Surrogate-model predictions

Calculations on I4/mmm Gd2BiO2(103) with an I4/mcm Hf2Si(101) overlayer with estimated r²SCAN+rVV10 yield a W_sep of 2.3 J/m².
With estimated r²SCAN+rVV10, we obtain for Pm-3m VRh3(100) with a C2/m CuAl(001) overlayer a W_sep of 4.2 J/m².